Machine-learning estimates, not calculations

| Compound | Space group | System | Method | Result |
|---|---|---|---|---|
| bulk hexagonal BN | - | P on B's site next to interstitial H | ML-HSE06 | binding energy (positive if they attract) (between neutral defects) 3.34 eV |
| m-HfO2 | - | one Be atom in place of a host Hf atom in the first coordination shell of the La_Hf substitutional defect | ML-predicted HSE06 | charge-neutral pair binding energy 1.95 eV |
| CaF2 | Fm-3m | interstitial lutetium diffusion, fluorite-type, charge +3 | ML-r2SCAN | migration energy 2.93 eV |
| HfZrO4 | Pc | Ga on Hf's site next to interstitial Be, an ordered alloy | surrogate HSE06 | binding energy of the pair in charge state +2 0.64 eV |
| ZrSiO4 | I41/amd | missing Si atom paired with a V_Si vacancy | surrogate HSE06 | binding energy in the neutral charge state 1.27 eV |
| wurtzite AlN | P63mc | Si replacing an Al atom beside substitutional Mn on the Al sublattice | ML-estimated HSE06 | binding energy (Fermi level at the valence band's top) -1.09 eV |
| β-Si3N4 | - | complex of Cd substituting for Si and Li substituting for Si | estimated HSE06 | fixed-charge binding energy (q = -5) -2.4 eV |
| rutile SnO2 | - | nearest-neighbour configuration of Fe on the Sn sublattice and Mn at a site normally held by Sn | ML-estimated HSE06 | binding energy (positive if they attract) (between neutral defects) 0.22 eV |
| 4H-SiC | - | 1NN complex of Al substituting for Si with substitutional Cu on the Si site | ML-predicted HSE06 | binding energy with pair and constituents neutral 0.25 eV |
| Si | Fd-3m | I_Si–V_Si pair carrying total charge +1, diamond-cubic | estimated r2SCAN | diffusion barrier 1.93 eV |
| tetragonal SrTiO3 | - | Sn atom occupying a Ti site beside B replacing a Sr atom | ML-estimated HSE06 | fixed-charge binding energy (q = +2) 0.12 eV |
| tetragonal ZrO2 | - | vacancy-assisted Cl on O sites (with V_O) with charge +1 | ML-estimated HSE06 | migration enthalpy 2.67 eV |